rhombohedral ordered CdZr0.125Ti0.875O3 (R3, no. 146)
functional: ML-DFT-r2SCAN
modulus of rigidity (G): 63 GPa

monoclinic Ag5SO5 (C2/m, no. 12)
functional: ML-DFT-r2SCAN
formation energy: -0.57 eV/atom

a-Sb-Te-Se-S (27 at.% Te, 19 at.% Se and 14 at.% S, balance Sb)
functional: ML-r2SCAN+rVV10
remark: a learned potential made the glass
formation energy E_f: -0.11 eV/atom

a-Si-Li-O (cation ratio Si:Li = 84:16)
functional: ML-r2SCAN+rVV10
remark: a learned potential made the glass
formation energy E_f: -2.92 eV/atom

monoclinic CeH2CAs2O6 (C2/m, no. 12), at T = 300 K
functional: ML-r2SCAN+U
lattice thermal conductivity κ_pure of isotopically pure material: 2.96 W m-1 K-1

monoclinic Mg2CdPtTe3S (Cm, no. 8)
functional: ML-r2SCAN+rVV10
remark: without LO-TO splitting
highest optical phonon frequency at Γ: 346 cm⁻¹

MoSi2 (110)/1L-HfS2 junction
functional: ML-r2SCAN+rVV10
energy per unit area to separate the interface into unrelaxed slabs: 0.76 J/m^2

monoclinic PbAg12Be5Ge6Se24 (C2, no. 5)
functional: ML-DFT-r2SCAN
formation energy: -0.37 eV/atom

LaZrPt2 (P-4), (101) surface
functional: ML-DFT-PBEsol
E_vac − E_F: 3.15 eV

amorphous Ge23Se25Te52
functional: ML-r2SCAN+rVV10
remark: a learned potential made the glass
material density: 5.03 g/cm³

tetragonal Tc3Cr (112) (P4/nmm, no. 129)
functional: ML-DFT-r2SCAN
γ_surf: 2.81 J/m^2

Ge0.1875Si0.8125/Ge0.59375Si0.40625 heterojunction grown on Si0.25Ge0.75(110)
functional: ML-HSE06 + spin-orbit coupling
remark: this method failed a lab check
VBO (first layer − the second layer): -0.22 eV

amorphous As40Ge30Se15Te15
functional: ML-DFT-r2SCAN
remark: a learned potential made the glass
ε_s: 19.0

hexagonal AlS (P-6m2, no. 187), one aluminum and one sulfur atom with their lattice sites swapped, charge: 0
functional: ML-r2SCAN+rVV10
ΔE for site exchange of a nearby atom pair: 5.67 eV

TiNi2Ga on InP(001)
functional: ML-r2SCAN with HSE06 band edges
remark: this method failed a lab check
electron barrier height: 0.23 eV

monoclinic CoRh2Ir (Cm, no. 8)
functional: ML-DFT-r2SCAN
formation energy: 0.02 eV/atom